Neural-network predictions for possibly hypothetical materials

With ML-r2SCAN on a learned potential's paths, we obtain for Ca migration by the interstitial mechanism in Ca5NbN5 (Pbcm) (charge: 2, path: the easiest) a diffusion barrier of 0.42 eV.
Calculations on oxygen diffusing interstitially in RhHgScO<sub>4</sub> (No. 1) (ion charge: -2, path: the easiest) with ML-r2SCAN on a learned potential's paths yield a diffusion barrier of 0.87 eV.
With ML-r2SCAN on a learned potential's paths, we obtain for sulfur diffusing interstitially in Y<sub>6</sub>Si<sub>2</sub>AsS<sub>3</sub> (No. 12) (path: the easiest) a diffusion barrier of 1.11 eV.
Calculations on gallium diffusion via vacancies in GaNa<sub>3</sub>As<sub>2</sub> (No. 72) (ion charge: 3, path: the easiest) with ML-r2SCAN+rVV10 on a learned potential's paths yield a diffusion barrier of 1.04 eV.
With ML-HSE06 on a learned potential's paths, we obtain for oxygen diffusion via vacancies in Ba<sub>2</sub>GeO<sub>4</sub> (No. 139) (ion charge: -2, path: the easiest) a diffusion barrier of 0.59 eV.
With ML-r2SCAN on a learned potential's paths, we obtain for silicon diffusion via vacancies in ordered Ge<sub>0.9</sub>Si<sub>0.1</sub> (No. 119) (path: the easiest) a diffusion barrier of 1.42 eV.
With ML-HSE06 on a learned potential's paths, we obtain for calcium diffusing interstitially in WNiCaSrN<sub>4</sub> (No. 70) (ion charge: 2, path: the easiest) a diffusion barrier of 0.59 eV.
With ML-r2SCAN on a learned potential's paths, we obtain for S migration by the vacancy mechanism in Ba5Ta4S15 (P-3m1) (charge: -2, path: the easiest) a diffusion barrier of 0.86 eV.
With ML-r2SCAN+rVV10 on a learned potential's paths, we obtain for Cd migration by the interstitial mechanism in Ca2Cd3SeS4 (I-4m2) (charge: 2, path: the easiest) a diffusion barrier of 0.39 eV.
With ML-r2SCAN on a learned potential's paths, we obtain for cadmium diffusion via vacancies in TiCd<sub>2</sub>O<sub>4</sub> (No. 55) (ion charge: 2, path: the easiest) a diffusion barrier of 0.47 eV.
Calculations on cadmium diffusing interstitially in SnIn<sub>2</sub>CdAs<sub>4</sub> (No. 121) (ion charge: 2, path: the easiest) with ML-r2SCAN+rVV10 on a learned potential's paths yield a diffusion barrier of 0.60 eV.
With ML-HSE06 on a learned potential's paths, we obtain for lanthanum diffusion via vacancies in AlLa<sub>3</sub>O<sub>6</sub> (No. 206) (ion charge: 3, path: the easiest) a diffusion barrier of 1.60 eV.
With ML-HSE06 on a learned potential's paths, we obtain for aluminum diffusion via vacancies in ordered Ga<sub>0.25</sub>Al<sub>0.75</sub>As (No. 215) (ion charge: 3, path: the easiest) a diffusion barrier of 1.89 eV.
With ML-HSE06 on a learned potential's paths, we obtain for zinc diffusing interstitially in ordered ZnTe<sub>0.75</sub>Se<sub>0.25</sub> (No. 215) (ion charge: 2, path: the easiest) a diffusion barrier of 0.52 eV.
With ML-r2SCAN on a learned potential's paths, we obtain for germanium diffusing interstitially in GeSe (No. 156) (ion charge: 1, path: the easiest) a diffusion barrier of 0.28 eV.
Calculations on cadmium diffusion via vacancies in Ta<sub>2</sub>Cd<sub>4</sub>O<sub>9</sub> (No. 3) (ion charge: 2, path: the easiest) with ML-r2SCAN on a learned potential's paths yield a diffusion barrier of 0.84 eV.